Formula, Space group, Case, Functional, Remark, Defect formation energy at the valence band maximum (q = +2) [eV]
Zn5BaAs4, "P-3m1, #164", "Zn_Ba, in the growth limit that most favours this defect", ML-r²SCAN with HSE06 band edges, further charges may be stable, 1.61
TaScO3S, "P21/c, #14", "Co_Ta, in the growth limit that most favours this defect", ML-r²SCAN with HSE06 band edges, further charges may be stable, 3.36
Bi2Sr2O2Se3, "C2/m, #12", "N_O, in the growth limit that most favours this defect", ML-r²SCAN with HSE06 band edges, further charges may be stable, 3.60
CdMgSe2, "P3m1, #156", "Se_Cd, in the growth limit that most favours this defect", ML-r²SCAN+rVV10 with HSE06 band edges, further charges may be stable, 0.71